Machine-learning estimates, not calculations

surrogate r2SCAN+rVV10 gives I4/mmm TaNi2(110) on R-3m Bi2Te3(0001) (remark: this method failed a lab check: work of separation) a separation work of 1.6 J m⁻².